# Learned estimates of DFT results for materials that may not exist

Calculations on monoclinic CuCdAlS3 (Cm, #8) with ML-HSE06 hybrid DFT yield a sub-gap reflectivity R of 0.159.
Calculations on tetragonal Sr2Pt4GeAs3 (P-4m2, #115) with ML-r2SCAN meta-GGA yield a g(E_F) of 0.536 per eV per atom.
With ML-r2SCAN meta-GGA, we obtain for orthorhombic Ag2SnSiSe2S2 (Fmm2, #42) a polaron mass for electrons of 0.54 m0.
With ML-r2SCAN meta-GGA, we obtain for Pb4Ga6O13 (I-43m) a Young modulus of 65 GPa.